Estimated by a model fitted to DFT

formula; space group; case; functional; migration barrier [eV]
tetragonal tin monoxide; P4/nmm, tetragonal; molybdenum hopping between interstitial positions, q=+1; estimated r2SCAN; 0.99
Si2N2O; Cmc21; C migration by the interstitial mechanism, orthorhombic, charge -2; ML-estimated r2SCAN; 2.16